ML estimates for possibly hypothetical materials

MnFe3Ge6Ir3Pd2 (space group No. 156) by ML-r2SCAN → stiffness coefficient c33 237 GPa
PtCo2MnC (space group No. 123) by ML-r2SCAN → spin polarization ratio at the Fermi level -48 %